Estimates only: a machine-learned model predicted what each named method would give, and no value below is a calculation or measurement. Some random noise has been added.

What does ML-predicted hybrid DFT (HSE06) give for the total vacancy-dopant binding energy of a monovacancy with three Bi and one Sn substituted in its first shell in diamond cubic Si (remark: all defects neutral)? 5.9 eV.
Q: What is the ML-predicted DFT (r2SCAN) dopant segregation energy (positive if the dopant prefers the semiconductor interior to every interface site) for the indium-on-Si substitution placed at the HfRh (relaxed from COD 1522742)-on-Si (111) interface (remark: an idealized interface)? A: -1.1 eV.
For interstitial Ni paired with Br at the C position in 3C-SiC (F-43m), the binding energy of the complex (positive means attraction) for neutral pair from neutral constituents at the ML-predicted hybrid DFT (HSE06) level of theory is 0.51 eV.
Within ML-predicted hybrid DFT (HSE06), the binding energy E<sub>b</sub> for neutral pair from neutral constituents (> 0 is attractive) for Au<sub>i</sub>–Pt<sub>i</sub> in beta-gallium oxide comes to 2.02 eV.
If ML-predicted DFT (r2SCAN) is used for one hydrogen atom in an interstitial position at the interface that Si (001) forms with Pt<sub>2</sub>Ge (remark: an idealized interface), the resulting segregation energy (final minus initial energy as the dopant leaves the semiconductor interior for the best interface site) is about -0.9 eV.
Question: For Ni (111)/fluorite-structured BaF<sub>2</sub> (111) with oxygen at 6.1 atoms per nm² between film and substrate (remark: this method failed a lab check: a work of adhesion's change between two substrates), what is the relaxed separation work in ML-predicted r²SCAN+rVV10? Answer: about 0.6 J m-2.
The ML-predicted hybrid DFT (HSE06) result for the pairing energy (neutral pair from neutral constituents, energy released on pairing) of interstitial H next to interstitial Zr in CaF2 (Fm-3m) is 2.38 eV.
Our ML-predicted hybrid DFT (HSE06) estimate of the trapping energy (energy released when the neutral cluster binds one more neutral interstitial) for chlorine at an interstitial site bound to a vacancy decorated with four Ga on adjacent substitutional sites in diamond cubic Si (Fd-3m) is 5.49 eV.
The entry for Hf on Si's site next to interstitial Na in diamond cubic Si (Fd-3m) records the ML-predicted hybrid DFT (HSE06) pairing energy (positive if bound) for neutral defects as 0.94 eV.
What does ML-predicted hybrid DFT (HSE06) give for the binding energy for neutral defects (positive if bound) of Co on Ge's site next to interstitial Ti in diamond-cubic Ge (Fd-3m)? 2.3 eV.
ML-predicted DFT (r2SCAN) puts the best-site segregation energy (interface minus semiconductor interior) for antimony at a site normally held by Si where TiNi<sub>2</sub>Ga meets Si (111) (remark: an idealized interface) at -0.33 eV.
The binding energy E_b (positive = bound) for neutral pair from neutral constituents obtained with ML-predicted hybrid DFT (HSE06) for Al on Ge's site next to Be on Ge's site in diamond-cubic Ge (Fd-3m) is about 0.2 eV.
Here the pair binding energy (neutral pair from neutral constituents, energy released on pairing) for substitutional Na on the Si site paired with substitutional Zr on the Hf site in hafnon (hafnium silicate) is given by ML-predicted hybrid DFT (HSE06) as 0.3 eV.
ML-predicted DFT (r2SCAN) best-site segregation energy for a single aluminum atom replacing Si at the interface of HfSiO<sub>4</sub> on Si (001) (remark: an idealized interface; a learned potential made the glass): -0.6 eV.
With ML-predicted hybrid DFT (HSE06), the binding energy (neutral pair from neutral constituents, isolated defects minus complex) for Au on La's site next to interstitial S in hexagonal La2O3 (P-3m1) is 1.54 eV.
Estimated interfacial dopant segregation energy for one silver atom in an interstitial position placed at the ZrB<sub>12</sub>-on-Si (110) interface (remark: an idealized interface) (ML-predicted DFT (r2SCAN)): about -1.6 eV.
